# Learned estimates of DFT results for real and hypothetical materials

We ran ML-r²SCAN on a neutral C vacancy in manganese titanium carbide Mn2Ti7C9 (space group Fm-3m, No. 225) (C-rich) and found that its formation energy is -0.10 eV.
When a LaY0.75Al0.25O3/BiScO3 heterostructure, strained to BiScO3 (001) is calculated with an ML model of a dielectric-dependent hybrid + spin-orbit coupling (remark: this method failed a lab check), the barrier height for electrons going from the first layer to the second layer is -2.42 eV.